| crystal | space group | theory | maximum plasma frequency [eV] |
|---|---|---|---|
| TiMo2N2 | C2/c | ML-DFT (r2SCAN) | 4.04 |
| Sc8PtCo2 | C2/m | ML-DFT (r2SCAN) | 1.88 |
| Mg5Sn4As | P4/mmm | ML-DFT (r2SCAN) | 9.16 |
| intermetallic BaCaPtGa | Amm2 | ML-DFT (r2SCAN) | 4.27 |
| intermetallic Ag12Au3Hf | P4/mmm | ML-DFT (r2SCAN) | 5.70 |
| intermetallic Cr4Mo3Fe | P4/mmm | ML-DFT (r2SCAN) | 3.86 |
| intermetallic FeCoAu2 | I4/mmm | ML-DFT (r2SCAN) | 6.69 |
| intermetallic Sr3Zn3Ga2 | Cmcm | ML-DFT (r2SCAN) | 3.64 |
| intermetallic Ba2LaZn9 | R-3m | ML-DFT (r2SCAN) | 4.00 |
| Sr2Ag6In | P-421m | ML-DFT (r2SCAN) | 4.55 |
| NbSb2Se | P21/c | ML-DFT (r2SCAN) | 3.16 |
| lutetium silver germanide (Lu2AgGe) | P-3m1 | ML-DFT (r2SCAN) | 3.42 |
| silver manganese nickel sulfide (Ag2MnNi3S8) | Pmmm | ML-DFT (r2SCAN) | 2.34 |
| intermetallic Rh2InSn | P4/mmm | ML-DFT (r2SCAN) | 6.07 |
| vanadium magnesium silicide (VMg3Si8) | R3m | ML-DFT (r2SCAN) | 2.96 |
| Ag2Ga5Zn8Y4Ca3 | P2_1/m | ML-DFT (r2SCAN) | 3.49 |
| intermetallic Pd6CuAl5 | Immm | ML-DFT (r2SCAN) | 7.48 |
| Bi6O | R-3c | ML-DFT (r2SCAN) | 2.00 |
| Nb12Sn3Pt | Pmmm | ML-DFT (r2SCAN) | 2.47 |
| Ni3MnP4Sr16 | Pm | ML-r2SCAN+U | 1.47 |
| Hf2Ir2Ni | P4/mbm | ML-DFT (r2SCAN) | 4.13 |
| YRh4Si2 | Pnma | ML-DFT (r2SCAN) | 2.90 |
| Ca10Sc6Fe3Ge8B6Ir15 | P4/mbm | ML-DFT (r2SCAN) | 2.34 |
| Mg6Ge2TeAu3 | C2/m | ML-r2SCAN+rVV10 | 5.18 |
| Mg5Nb15Ga2Pd | R-3m | ML-DFT (r2SCAN) | 3.35 |
| La2Ru3B7 | Pcca | ML-DFT (r2SCAN) | 2.65 |
| erbium nickel rhodium antimonide (Er2Ni4RhSb3) | P-4m2 | ML-DFT (r2SCAN) | 3.86 |
| intermetallic RhTaW3 | Cm | ML-DFT (r2SCAN) | 5.39 |
| molybdenum chromium silicide (MoCr5Si2) | P-4m2 | ML-DFT (r2SCAN) | 4.73 |
| Zr2Ga | Pnma | ML-DFT (r2SCAN) | 3.18 |
| yttrium scandium indium nitride (YSc2InN) | P4/mmm | ML-DFT (r2SCAN) | 3.11 |
| Sc5Fe4Cd | P4/mmm | ML-DFT (r2SCAN) | 4.64 |